Machine-learning estimates for materials that may not exist (not first-principles results):

Task: estimate the ML-r²SCAN result for OZnSi2 (Cmcm).
Answer: least unscreened plasma energy over polarisations 1.18 eV

Q: What does ML-r2SCAN+rVV10 give for C12H6O2I4 (C2)?
A: The predicted gap slope with log volume is 1.44 eV.

Q: What does ML-r2SCAN0 give for Sc8VSi7O28 (Cm)?
A: The magnetisation is 0.025 T.

Task: estimate the ML-r²SCAN result for Hf4AlB2 (Cmcm).
Answer: Debye temperature 397 K

Task: estimate the ML-r²SCAN result for PbHg3F8 (Pm-3m).
Answer: electron density of states mass 0.91 m_e

Q: What does ML-r²SCAN give for LaEuNiH6 (F-43m)?
A: The reflectance (633 nm) is 19.4 %.

Q: What does ML-r²SCAN give for Sn5Ge3Pd4Pt7 (Pnnm)?
A: The interband ε2 (1.5 eV) is 26.8.

Q: What does ML-r2SCAN+rVV10 give for F-43m BeTe(110) on Cc Cu2SiSe3(010)?
A: The interface dipole is -0.32 eV.